Estimated by a model fitted to DFT

| crystal | functional | work of interfacial separation [J/m2] |
|---|---|---|
| Ni5Ge3(110)/HoTl(110) | surrogate r2SCAN+rVV10 | 2.78 |